None of the values below was calculated or measured; each is a machine-learned estimate of what the named method would yield. Some random noise has been added.

Within the ML-r2SCAN+rVV10 approximation, the relaxed separation work for Cr(110)/B-type pentoxide-type Ta2O5(111) with 1.4e15 atoms/cm² of F between film and substrate (remark: this method failed a lab check: a work of adhesion's change between two substrates) takes the value 0.25 J/m².
The ML-r2SCAN+rVV10 prediction for the separation energy per unit area (after relaxation, impurity kept on the side that minimizes the energy) of an interface holding Cl at 12.4 atoms per nm² between Re(0001) and TaN-ended TaN(11-21) (ε-TaN structure) (remark: this method has passed no lab check, and failed one on pairs that react) is 2.2 J/m2.
This section concerns Pt(001) on InTaO4(010) (wolframite structure) with 1.0e15 Zr atoms per square centimetre between them (remark: not checked against measurements), whose work of separation (relaxed, with the impurity staying on whichever surface gives the lower energy) in ML-r2SCAN is 3.0 J/m².
With the ML-r2SCAN+rVV10 functional, the relaxed separation work for NiAl(110) on MgF2(100) (rutile structure) with F at an areal density of 3.6 nm^-2 trapped beneath the film (remark: this method failed a lab check: a work of adhesion's change between two substrates) works out to about 0.7 J/m².
Density functional theory with ML-r2SCAN puts the interfacial work of separation (both surfaces relaxed, impurity retained by the one that binds it more strongly) for VC(001) (rock salt structure) covered first with F at 2.6 atoms per nm² and then with Sn(100) (remark: not checked against measurements) at 0.35 J/m².
The table lists the ML-r2SCAN+rVV10 relaxed interfacial work of separation for Ta(110) deposited over S impurities at 6.9e14 cm⁻² on N-ended Ta2N(-12-11) (ε-Fe2N structure) (remark: this method has passed no lab check, and failed one on pairs that react) as about 1.82 J/m².
[ML-r2SCAN+rVV10] The interfacial work of separation (both surfaces relaxed, impurity retained by the one that binds it more strongly) for In(101) bonded to rutile-type MgF2(110) with B at 10.1 atoms per nm² in between (remark: this method failed a lab check: a work of adhesion's change between two substrates) is 0.6 J/m².
The table lists the ML-r2SCAN relaxed adhesion energy (work per area to split the interface, minimized over which surface keeps the impurity) for a layer of Ag(001) on a substrate of B-type pentoxide-type Nb2O5(111) with an amount of C equivalent to 0.50 ML sandwiched between them (remark: not checked against measurements) as about 0.3 J/m².
What does ML-r2SCAN give for the separation energy per unit area (after relaxation, impurity kept on the side that minimizes the energy) of ZrC(001) (rock salt structure) coated with NiAl(110), with B at a coverage of 1/3 ML at the boundary (remark: not checked against measurements)? 3.3 J/m².
Method: ML-r2SCAN+rVV10; property: relaxed interfacial work of separation; structure: the Cu(001)/pseudobrookite-type Ta3N5(110) interface with an amount of Cl equivalent to 1/2 ML (remark: this method failed its lab check); value: 0.51 J/m².
